Machine-learning estimates for known or invented materials (not first-principles results)

Calculations on MgO5ScV (P-1) (T = 300 K) with ML-r²SCAN+U yield an isotopically pure lattice thermal conductivity of 4.4 W/m-K.
Calculations on V9O17 (P1) (at 300 K) with ML-r²SCAN+U yield an isotopically pure lattice thermal conductivity of 7.8 W/m-K.
Calculations on Ca2GeO21Ti9 (P2_1/m) with ML-DFT (r2SCAN) yield a mean κ_lat at room temperature with no phonon–isotope scattering (r2SCAN phonon BTE) of 2.27 W/m-K.
Calculations on Al3BrK4O12Si3 (P-43n) (T = 300 K) with ML-DFT (r2SCAN) yield an isotopically pure lattice thermal conductivity of 2.19 W/m-K.